Estimated by a model fitted to DFT

orthorhombic Ni2Ge(100) with a hexagonal V2AlC(0001) overlayer
functional: estimated r2SCAN+rVV10
work of separation: 4.22 J/m²